Estimated by a model fitted to DFT

compound; theory; remark; work of separation [J/m²]
Pd7Se4(010)/Cu3Sn(001) interface; ML-estimated r2SCAN+rVV10; -; 2.06
HgPo(100)/Lu2O3(100) interface; ML-estimated r2SCAN+rVV10; this method failed a lab check: work of separation; 0.92
Ca3WO6(10-1)/ZnCr2O4(110) interface; ML-estimated r2SCAN+rVV10; -; 2.62
Li3Sb(110)/orthorhombic perovskite BaTiO3(010) interface; ML-estimated r2SCAN+rVV10; -; 1.03
Fe3Si(110)/GaP(110) interface; ML-estimated r2SCAN+rVV10; this method failed a lab check: work of separation; 2.18
LaCu2(0001)/AlP(110) interface; ML-estimated r2SCAN+rVV10; this method failed a lab check: work of separation; 1.77
ZrRu(110)/La2Si2O7(011) interface; ML-estimated r2SCAN+rVV10; this method failed a lab check: work of separation; 1.39
Cs(100)/tetragonal GeO2(100) interface; ML-estimated r2SCAN+rVV10; this method failed a lab check: work of separation; 1.08
Pt2Si3(0001)/CaSO4(001) interface; ML-estimated r2SCAN+rVV10; this method failed a lab check: work of separation; 0.53
Hf3AlN(021)/Na(100) interface; ML-estimated r2SCAN+rVV10; -; 1.12
MgPd(100)/ZrSiS(001) interface; ML-estimated r2SCAN+rVV10; -; 1.49
Ru(10-11)/HfSi2(010) interface; ML-estimated r2SCAN+rVV10; -; 5.44
MoN(10-11)/PrCd(110) interface; ML-estimated r2SCAN+rVV10; -; 2.75
Ni3Si(110)/triclinic HfZrO4(001) [baddeleyite (001)] interface; ML-estimated r2SCAN+rVV10; this method failed a lab check: work of separation; 2
Zr5Al3C(10-10)/rhombohedral Al2O3(01-12) interface; ML-estimated r2SCAN+rVV10; this method failed a lab check: work of separation; 1.47
Cmcm CaSO4(010) on P-3m1 CaZn2P2(0001); ML-estimated r2SCAN+rVV10; -; 0.31
RhTe(10-10)/AuSn4(110) interface; ML-estimated r2SCAN+rVV10; -; 1.01
trigonal SiO2(10-10)/AlN(0001)B interface; ML-estimated r2SCAN+rVV10; -; 3.44
InN(11-20)/KMnF3(100) interface; ML-estimated r2SCAN+rVV10; -; 1.8
R-3m Bi(01-12) on I4/mmm MoSi2(101); ML-estimated r2SCAN+rVV10; -; 1.52
NdHg(110)/V3Si(110) interface; ML-estimated r2SCAN+rVV10; -; 3.04
NbIr3(110)/Pr2O2Se(0001) interface; ML-estimated r2SCAN+rVV10; this method failed a lab check: work of separation; 1.99
TbZn(111)/Nb3Te(111) interface; ML-estimated r2SCAN+rVV10; -; 3.13
Fm-3m PaN(100) on Fm-3m Pt(111); ML-estimated r2SCAN+rVV10; -; 4.78